Estimated by a model fitted to DFT

Crystal & Functional & Remark & Ideal work of separation [J/m^2] \\
\hline
Ru$_5$Si$_3$(010) (Pbam)/CuMnAs(001) (P4/nmm) junction & estimated r2SCAN+rVV10 & - & 3.7 \\
Ru(0001) (P6$_3$/mmc)/La$_2$BiO$_2$(101) (I4/mmm) junction & estimated r2SCAN+rVV10 & - & 2.2 \\
AuZn(110) (Pm-3m)/InP(110) (F-43m) junction & estimated r2SCAN+rVV10 & this method failed a lab check: work of separation & 1.2 \\
Ti$_3$AlC(111) (Pm-3m)/VN(100) (Fm-3m) junction & estimated r2SCAN+rVV10 & - & 3.4 \\
ZrPtGe(001) (Pnma)/YOF(01-12) (R-3m) junction & estimated r2SCAN+rVV10 & this method failed a lab check: work of separation & 1.6 \\
SiGe(110) grown on LiCoO2(10-14) & estimated r2SCAN+rVV10 & - & 1.4 \\
TiC(100) (Fm-3m)/Ni$_3$B(010) (Pnma) junction & estimated r2SCAN+rVV10 & - & 3.8 \\
P63/mmc Ti2AlN(0001) on P63/mmc Ti3Al(20-21) & estimated r2SCAN+rVV10 & - & 4.6 \\